Learned estimates of DFT results (not simulated directly):

[ML-r²SCAN] La2TbMg3Ru3 (I4/mmm): plasma energy ħω_p = 3.2 eV
[ML-PBEsol+U] Sm2MnAlO6 (P21/c): high-frequency dielectric constant = 5.3
[ML-r2SCAN, quasi-harmonic to first order] H3C4N3O (No. 4): average linear CTE at 300 K (r2SCAN) = 22 10⁻⁶/K
[ML-r2SCAN+rVV10] Sc(0001)/NiGe(210) (MnP type) (remark: this method failed a lab check): work of separation (WoS) = 3.4 J m⁻²